Calculated results with some random noise added

monoclinic ZrO2, substitutional N on the O sublattice paired with N replacing an O atom / approximate HSE06 / binding energy of the -2 complex: -0.19 eV
Al2O3 (R-3c), W migration by the interstitial mechanism, corundum, charge +2, unpaired electrons: 2 / approximate r2SCAN (remark: 1 of the search's elastic bands or relaxations gave no result, which could hide a lower path) / long-range migration barrier (along [0 0 1]): 3.67 eV
monoclinic HfO2, Ta substituting for Hf as a nearest neighbour of the N_i defect / approximate HSE06 (remark: Ta_Hf–N_i can rearrange into a lower defect; N_i can rearrange into a lower defect) / binding energy (Fermi level at the host's own trapped hole's level): -0.45 eV
wurtzite GaN (P63mc), nearest-neighbor pair of a Sn atom occupying a Ga site and Ca at a Ga site / approximate HSE06 / stabilization energy of the pair in Ca_Ga(-1) + Sn_Ga(+1) → Ca_Ga–Sn_Ga(0): 0.59 eV
alpha-quartz SiO2 (P3221), C on the O sublattice with substitutional F on the O site as its nearest neighbour / approximate HSE06 (remark: C_O–F_O(0) has rearranged away from the named sites) / binding energy (positive if they attract) (Fermi level at mid-gap): 3.03 eV
C (Fd-3m), complex of a single B atom replacing C and Mg occupying one C site at nearest-neighbour separation / approximate HSE06 / transition level above valence band (+1/0): 1.48 eV
4H-SiC, complex of S occupying one C site and one Mg atom in place of a host Si atom at nearest-neighbour separation / approximate HSE06 (remark: at or just beyond a band edge in HSE06) / transition level for +2/+1 relative to the VBM: -0.41 eV
Ga2O3 (C2/m), vacancy-mediated Be diffusion, β-phase, on Ga's site, paired with a vacancy of Ga, charge -4 / approximate r2SCAN (remark: The guest and the vacancy have formal charges of one sign, so they may repel, and be kept together only by the definition) / energy barrier for diffusion (excluding formation) (along [0 0 1]): 1.66 eV
diamond cubic Si (Fd-3m), first-neighbour pair formed by Ni at an interstitial site and C occupying one Si site / approximate HSE06 / binding energy (Fermi level at mid-gap): -0.06 eV
β-Si3N4, Cr in interstitial configuration carrying total charge +2, unpaired electrons: 4 / approximate HSE06 / migration enthalpy (along [0 0 1]): 0.14 eV
bulk hexagonal BN, diffusing Si interstitials carrying total charge +2 / approximate r2SCAN / energy barrier for diffusion (excluding formation) (within the (0 0 1) plane): 0.58 eV
bixbyite In2O3, Al_In-N_O complex / approximate HSE06 / complex binding energy with E_F at the conduction band's bottom: 0.27 eV
ZnO, Ni_Zn–V_Zn pair in charge state -2, wurtzite, unpaired electrons: 2 / approximate HSE06 / migration barrier (within the (0 0 1) plane): 1.47 eV